These calculated values have been blurred a little, so none is exact

Diffusing P interstitials carrying total charge -1 in GaAs in F-43m (zinc-blende) was studied in approximate HSE06, where its energy barrier for diffusion (excluding formation) (in all three dimensions) equals 0.65 eV. Within approximate r2SCAN, Si_i with charge +2 in GeO2 in P42/mnm (rutile) (remark: At the lowest form or the saddle a carrier is only weakly bound, and spreads over much of the supercell) is found to have a migration energy (along [0 0 1]) of 1.75 eV. Hf in interstitial configuration in charge state +2 in bulk hexagonal BN (unpaired electrons: 2) was studied in approximate r2SCAN, where its migration barrier (within the (0 0 1) plane) equals 0.86 eV. Within approximate HSE06, Ni atom at an interstitial site in charge state +2 in tetragonal SrTiO3 (remark: At the highest saddle the closed shell isn't the lowest electronic state; If the spin changes on the way, to 2 unpaired electrons, the barrier in r2SCAN could be as low as 1.77 eV; If the spin changes on the way, to 2 unpaired electrons, the barrier in HSE06 could be as low as 1.78 eV) is found to have an activation energy for migration (in all three dimensions) of 3.12 eV.